ML estimates for real and hypothetical materials (not calculations)

| Compound | Space group | Theory | Remark | ω$_{max}$(Γ) [cm⁻¹] |
|---|---|---|---|---|
| Dy$_{3}$OsO$_{7}$ | P2/c, monoclinic | ML-r²SCAN | without LO-TO splitting | 805 |
| Ti$_{6}$Pd$_{7}$In$_{16}$ | Fm$\bar{3}$m, cubic | ML-r²SCAN | without LO-TO splitting | 218 |
| Mg$_{2}$TiS$_{4}$ | P2$_{1}$/c, monoclinic | ML-r²SCAN | without LO-TO splitting | 442 |
| Sc$_{12}$Ga$_{6}$Ru$_{5}$W$_{10}$ | C2/c, monoclinic | ML-r²SCAN | without LO-TO splitting | 318 |
| Hg$_{5}$Zn$_{7}$S$_{12}$ | P2$_{1}$, monoclinic | ML-r2SCANh | without LO-TO splitting | 341 |
| YAl(BO3)2 | R-3 | ML-r2SCANh | without LO-TO splitting | 1277 |
| YRhSbO$_{6}$ | P312, trigonal | ML-r²SCAN | without LO-TO splitting | 691 |
| MnNiSe3 | P63/mmc | ML-r2SCAN+U | without LO-TO splitting | 286 |